Q: What does ML-r2SCAN+rVV10 give for the ScAlN2(100) [wurtzite (11-20)]/AlP(110) interface (remark: this method failed a lab check)?
A: The interface separation energy is 1.55 J/m2.

Q: What does ML-r2SCAN+rVV10 give for the Na2S(111)/SnO(001) interface (remark: this method failed a lab check)?
A: The interface separation energy is 0.20 J/m2.

Q: What does ML-r2SCAN+rVV10 give for the MoSe2(0001)/Hf(0001) interface, fit 2 (remark: this method failed a lab check)?
A: The interface separation energy is 1.77 J/m2.

Q: What does ML-r2SCAN+rVV10 give for Pm-3m SmRh(100) on P63/mmc Tc(0001) (remark: this method failed a lab check)?
A: The interface separation energy is 4.13 J/m2.

Q: What does ML-r2SCAN+rVV10 give for the Mo2C(101)/MgSe(100) interface (remark: this method failed a lab check)?
A: The interface separation energy is 1.62 J/m2.

Q: What does ML-r2SCAN+rVV10 give for the CdSnP2(110)/Al5C3N(0001) interface (remark: this method failed a lab check)?
A: The interface separation energy is 0.56 J/m2.

Q: What does ML-r2SCAN+rVV10 give for the Ni2B(211)/LiCl(100) interface (remark: this method failed a lab check)?
A: The interface separation energy is 0.50 J/m2.

Q: What does ML-r2SCAN+rVV10 give for the CoB(001)/FePt(101) interface (remark: this method failed a lab check)?
A: The interface separation energy is 4.15 J/m2.

Q: What does ML-r2SCAN+rVV10 give for the Xe(100)/YNiSb(100) interface (remark: this method failed a lab check)?
A: The interface separation energy is 0.28 J/m2.

Q: What does ML-r2SCAN+rVV10 give for the Lu(10-10)/Ba2TiO4(001) interface (remark: this method failed a lab check)?
A: The interface separation energy is 1.35 J/m2.

Q: What does ML-r2SCAN+rVV10 give for Cmcm ZrTe5(010) on F-43m BN(110) (remark: this method failed a lab check)?
A: The interface separation energy is 0.27 J/m2.

Task: estimate the ML-r2SCAN+rVV10 result for the YSe(100)/TmTl(110) interface, fit 2 (remark: this method failed a lab check).
Answer: interface separation energy 1.23 J/m2